Estimates, from a fitted model

For each compound: ML-estimated fundamental band gap [electronvolts]; ML-estimated room-temperature thermal conductivity [W/(cm K)]; ML-estimated ΔH_f [eV/atom]; ML-estimated modulus of compression [gigapascals]; ML-estimated elastic modulus [gigapascals]
Cl3 Cs2 Li1 = 8.03 0.0062 -2.25 18.6 23
O1 Pd1 S1 = 1.34 0.129 -0.54 45.8 57
GdTmMo2O9 = 3.47 0.0274 -2.82 102 100
Rb1 Si1 Te2 = 1.97 0.0104 -0.66 16.3 22
Cs3NbSi0.1O7.9 = 3.66 0.0085 -1.62 29.6 29
ZnSe₀.₆O₀.₄ = 2.32 0.0457 -1.19 87 90
Y₀.₈Tm₁.₂CdSe₄ = 1.93 0.0181 -1.71 61 56
Zr₀.₅Hf₀.₅PdSn = 0.50 0.052 -0.86 123 160
NdS2SbO = 1.35 0.0176 -1.83 62 77
K4TlC7N3O = 3.28 0.0138 -0.16 20.2 24
Al3 Br1 Ca2 H18 N10 = 4.56 0.0201 -0.69 34.6 53
H₂C₂.₃Tl₀.₇Br = 2.76 0.0133 -0.03 13.0 16
Al3 Ca5 F1 O9 = 6.41 0.0282 -3.48 113 140
Ce1 Cl1 Te1 = 1.63 0.0124 -2.16 57 69
Al3 F18 Rb5 Zr1 = 9.34 0.0167 -3.70 35.0 52
Ce0.85Bi0.15S2 = 1.71 0.0122 -1.87 67 80
KSn₀.₉₅Ge₀.₀₅AsS₅ [#55] = 2.10 0.0100 -0.60 19.0 28
Na4Hg(SnSe3)2 = 1.91 0.00493 -0.82 23.3 28
Er₀.₈Sc₀.₂FeO₃ = 1.98 0.0369 -2.86 184 220
Ag2 In2 O3 Te1 = 0.98 0.0175 -1.01 81 68
Cl5 Hg1 I2 Nb1 = 1.96 0.0065 -0.95 13.4 19
Os₀.₉₂Ir₀.₀₈S₂ [#62] = 1.75 0.146 -0.49 202 270
Br3 Cd4 Ge2 = 1.85 0.0070 -0.52 29.1 35
Ag3 Ba3 Gd4 Na1 Se11 = 1.99 0.0085 -1.75 48.3 61